| compound | theory | remark | effective gate work function φ<sub>m</sub>,eff [eV] |
|---|---|---|---|
| AlAg/a-SiO<sub>2</sub> gate stack | ML-r²SCAN | a learned potential made the glass; this method failed a lab check | 3.98 |
| Mo<sub>3</sub>Cd/a-Al<sub>2</sub>O<sub>3</sub> gate stack, interfacial oxygen 2 nm⁻² | ML-r²SCAN | a learned potential made the glass; this method failed a lab check | 4.28 |
| Ti<sub>3</sub>Sn/a-HfO<sub>2</sub> gate stack, interfacial oxygen 2 nm⁻² | ML-r²SCAN | a learned potential made the glass; this method failed a lab check | 3.67 |
| SbRh on amorphous ZrO2 with 2 O/nm² between them | ML-r²SCAN | a learned potential made the glass; this method failed a lab check | 5.00 |
| Cu3Al on amorphous ZrO2 | ML-r²SCAN | a learned potential made the glass; this method failed a lab check | 3.96 |
| crystalline NbMoC2 on amorphous HfSiO4 with 2 O/nm² between them | ML-r²SCAN | a learned potential made the glass; this method failed a lab check | 5.53 |
| Cu3Ti on amorphous HfO2 | ML-r²SCAN | a learned potential made the glass; this method failed a lab check | 3.82 |
| Mg<sub>3</sub>Sr/a-ZrO<sub>2</sub> gate stack | ML-r²SCAN | a learned potential made the glass; this method failed a lab check | 3.52 |
| BeCu/a-Al<sub>2</sub>O<sub>3</sub> gate stack, interfacial oxygen 2 nm⁻² | ML-r²SCAN | a learned potential made the glass; this method failed a lab check | 4.06 |
| Nb<sub>3</sub>Be/a-ZrO<sub>2</sub> gate stack | ML-r²SCAN | a learned potential made the glass; this method failed a lab check | 3.92 |
| Al<sub>3</sub>Fe/a-SiO<sub>2</sub> gate stack | ML-r²SCAN | a learned potential made the glass; this method failed a lab check | 3.95 |
| Sb3Si on amorphous SiO2 | ML-r²SCAN | a learned potential made the glass; this method failed a lab check | 4.23 |
| W3Os on amorphous ZrO2 | ML-r²SCAN | a learned potential made the glass; this method failed a lab check | 4.13 |
| Pb<sub>3</sub>Ni/a-SiO<sub>2</sub> gate stack | ML-r²SCAN | a learned potential made the glass; this method failed a lab check | 3.95 |
| AlIn/a-ZrO<sub>2</sub> gate stack | ML-r²SCAN | a learned potential made the glass; this method failed a lab check | 3.71 |
| crystalline TaAlC<sub>2</sub>/a-HfSiO<sub>4</sub> gate stack | ML-r²SCAN | a learned potential made the glass; this method failed a lab check | 4.57 |